* monoclinic FeLiO6Te (Pc, No. 7): ML-r2SCAN+U shifted to the HSE06 gap ideal solar cell efficiency for a 0.5 μm thick absorber with direct absorption only 14 %